Machine-learning estimates, not calculations

compound; symmetry; system; theory; remark; result
rutile GeO2; P42/mnm; one In atom in place of a host Ge atom as a nearest neighbour of Fe at a site normally held by Ge; ML-HSE06; shallow levels aren't counted; energy of the 0/-1 transition above the valence band top 1.16 eV
monoclinic HfO2; P21/c; substitutional C on the O site immediately neighbouring W on the Hf sublattice; ML-HSE06; shallow levels aren't counted; transition level for +4/0 relative to the VBM 2.34 eV
rock-salt MgO; -; extra Co atom between lattice sites in the first coordination shell of one Li atom in place of a host Mg atom; ML-estimated HSE06; shallow levels aren't counted; thermodynamic +2/+1 level above the valence band 1.54 eV
wurtzite GaN; -; extra O atom between lattice sites directly beside Cd substituting for Ga; ML-predicted HSE06; shallow levels aren't counted; +1/0 ionization level above the VBM 0.36 eV
α-quartz SiO2; P3221; nearest-neighbor pair of an extra, interstitial Na atom and a Fe interstitial; estimated HSE06; shallow levels aren't counted; +1/-1 ionization level above the VBM 6.44 eV
monoclinic ZrO2; -; Te on the O sublattice as a nearest neighbour of Nb occupying one Zr site; surrogate HSE06; shallow levels aren't counted; transition level above valence band (+5/+3) 1.01 eV
bixbyite In2O3; Ia-3; potassium atom at an interstitial site beside a W_In substitution; ML-HSE06; shallow levels aren't counted; transition level above valence band (+4/+3) 2.28 eV
sapphire (Al2O3); -; nearest-neighbour configuration of the Sn-on-Al substitution and a single N interstitial; ML-estimated HSE06; shallow levels aren't counted; thermodynamic +1/0 level above the valence band 2.91 eV
4H-SiC; P63mc; complex of aluminum substituting for carbon and an arsenic atom occupying a silicon site; ML-estimated HSE06; shallow levels aren't counted; transition level above valence band (+1/0) 0.91 eV
ZrSiO4; I41/amd; vacant Si site beside S substituting for O; ML-HSE06; shallow levels aren't counted; +3/+2 ionization level above the VBM 1.69 eV
beta-Ga2O3; -; Cl on O's site next to interstitial F; ML-estimated HSE06; shallow levels aren't counted; thermodynamic +2/+1 level above the valence band 0.34 eV
2H-AlN; -; one Zn atom in place of a host Al atom in the first coordination shell of substitutional C on the Al site; ML-predicted HSE06; shallow levels aren't counted; transition level for -2/-3 relative to the VBM 5.38 eV
diamond cubic Si; Fd-3m; single Pd atom replacing Si directly beside the Pd_Si substitutional defect; surrogate HSE06; shallow levels aren't counted; transition level above valence band (+2/+1) 0.05 eV
HfZrO4; Pc; nearest-neighbour configuration of substitutional C on the Hf site and substitutional Ba on the Hf site, an ordered alloy; ML-HSE06; shallow levels aren't counted; transition level for -2/-4 relative to the VBM 4.74 eV
hafnon, HfSiO4; -; Al on Si's site next to Nb on Hf's site; surrogate HSE06; shallow levels aren't counted; energy of the 0/-1 transition above the valence band top 4.17 eV